Machine-learning estimates, not calculations

At the ML-predicted r2SCAN+rVV10 level, an YGe(010)/BaSnO3(110) stack (remark: this method failed a lab check: work of separation) shows an interfacial work of separation of 2.3 J m-2.